{"compound": "Sb2Te3", "space_group": "R-3m", "system": "O on Te's site, in the growth that favours it most", "method": "ML-r2SCAN+rVV10 with HSE06 band edges", "remark": "further charges may be stable", "defect formation energy of the -1 charge state for EF at the valence band edge [eV]": 1.80}
{"compound": "Ba₂PbN₂", "space_group": "No. 47", "system": "copper on the lead site, in the growth limit that most favours this defect", "method": "ML-r2SCAN with HSE06 band edges", "remark": "further charges may be stable", "defect formation energy of the -1 charge state for EF at the valence band edge [eV]": 1.82}
{"compound": "HfTe₇Se₈O₃₂", "space_group": "No. 2", "system": "selenium vacancy, in the growth limit that most favours this defect", "method": "ML-r2SCAN with HSE06 band edges", "remark": "further charges may be stable", "defect formation energy of the -1 charge state for EF at the valence band edge [eV]": 5.43}
{"compound": "CdZn₃Te₄", "space_group": "No. 215", "system": "interstitial hydrogen atom, in the growth limit that most favours this defect", "method": "ML-r2SCAN+rVV10 with HSE06 band edges", "remark": "further charges may be stable", "defect formation energy of the -1 charge state for EF at the valence band edge [eV]": 3.20}